README: all listed values are machine-learned estimates of what the stated method would give and should not be cited as calculations or measurements. Some random noise has been added.

Next is a vacancy with one Be and one Se on neighbouring lattice sites in silicon-I (remark: all defects neutral), where ML-estimated HSE06 puts the overall binding energy at 4.57 eV.
Q: What is the ML-estimated r²SCAN+rVV10 work of separation after relaxation for an interface holding Mg impurities at 6.1e14 cm⁻² between aluminum(111) and molybdenum disilicide (001) (remark: this method has passed no lab check, and failed one on pairs that react)? A: about 1.98 J/m2.
ML-estimated HSE06 predicts the binding energy Eb (neutral defects, > 0 is attractive) for vanadium incorporated on the Sn sublattice neighboring a Li interstitial defect in α-tin(II) oxide (P4/nmm) to be 0.6 eV.
Note that the ML-estimated HSE06 interstitial-to-cluster binding energy for the NV cluster in germanium with a single Fe interstitial attached (remark: all defects neutral) is 3.5 eV.
Note on B substituting for Ge at the interface of PdIn on germanium(001) (remark: an idealized interface): interfacial dopant segregation energy with ML-estimated r2SCAN is -0.4 eV.
In this work, the stepwise interstitial binding energy for the complex formed when the N_i defect joins a monovacancy with three Se substituted in its first shell in diamond cubic Si (Fd-3m) (remark: all defects neutral) at the ML-estimated HSE06 level is about 1.6 eV.
The ML-estimated HSE06 data give the pairing energy (neutral pair from neutral constituents, positive if bound) for a substitutional Te impurity at the P site next to a vanadium interstitial in gallium(III) phosphide as 0.1 eV.
Modelling an interface holding a sheet density of 5.2e14 C atoms per cm² between copper(111) and rutile-type titanium dioxide (110) (remark: not checked against measurements) with ML-estimated r2SCAN, one finds that the work of separation after relaxation is about 0.8 J/m2.
The ML-estimated r2SCAN data give the relaxed film-substrate work of separation for vanadium monoboride (111) coated with palladium(111), with C at a coverage of 0.62 ML at the boundary (remark: not checked against measurements) as 2.40 J/m2.
Result for a nearest-neighbor Hf_Ge–N_Si pair in zinc-blende Si0.5Ge0.5 (F-43m, compositionally ordered alloy), ML-estimated HSE06 level, binding energy (positive if they attract) (between neutral defects): 2.25 eV.
The relaxed separation work (lower of the values for leaving the impurity on the film or on the substrate) obtained with ML-estimated r²SCAN+rVV10 for the beryllium(0001)/potassium bromide (110) boundary decorated with Cl at an areal density of 7.2 nm^-2 (remark: this method failed a lab check: a work of adhesion's change between two substrates) is about 0.23 J/m2.
In the ML-estimated r²SCAN+rVV10 description of Ti-terminated pentatitanium trisilicide (10-11) coated with titanium(0001), with S impurities at 1.1e15 cm⁻² at the boundary (remark: this method has passed no lab check, and failed one on pairs that react), the work of separation (relaxed, with the impurity staying on whichever surface gives the lower energy) is 2.2 J/m2.
System: the chromium(110)/Ta-terminated tungsten carbide-type tantalum nitride (0001) interface after the addition of H at 0.29 monolayer coverage (remark: this method has passed no lab check, and failed one on pairs that react); functional: ML-estimated r²SCAN+rVV10; separation energy per unit area (after relaxation, impurity kept on the side that minimizes the energy): 4.26 J/m2.
Evaluating the segregation energy (energy change on moving the dopant from inside the semiconductor to its most stable interface site) for B occupying one Si site placed at the Ca5Ge3-on-SiGe(110) interface (remark: an idealized interface) with ML-estimated r2SCAN gives -0.36 eV.
ML-estimated HSE06 predicts the total complex binding energy (summed formation energies of the neutral constituents minus that of the neutral cluster) for the vacancy-centred GaC3V cluster in diamond cubic Si (Fd-3m) to be 2.86 eV.
In the case of the palladium(001)/cadmium fluoride (111) interface with B at 0.60 monolayer coverage (remark: this method failed a lab check: a work of adhesion's change between two substrates), the work of separation (relaxed, with the impurity staying on whichever surface gives the lower energy) from ML-estimated r²SCAN+rVV10 is about 0.85 J/m2.
If you need the bulk-to-interface segregation energy for interstitial Mo at the interface between erbium monosilicide and germanium(110) (remark: an idealized interface), ML-estimated r2SCAN gives about -2.8 eV.
